{"compound": "Sr6Ce2Ni3Cl5F20", "space_group": "P42/mnm, No. 136", "method": "ML-r2SCAN+U", "remark": "without LO-TO splitting", "highest zone-center phonon frequency [cm-1]": 490}
{"compound": "Ba2MgRh", "space_group": "R3m, No. 160", "method": "ML-r2SCAN+rVV10", "estimated band gap [eV]": 0.00}
{"compound": "Ba3LaTi2Mo2O12", "space_group": "P-6m2, No. 187", "method": "ML-DFT-r2SCAN", "estimated band gap [eV]": 0.00}
{"compound": "Zr3RhS", "space_group": "Cmcm", "method": "ML-r2SCAN, quasi-harmonic to first order", "mean linear thermal expansion at 300 K by r2SCAN [10⁻⁶/K]": 9.0}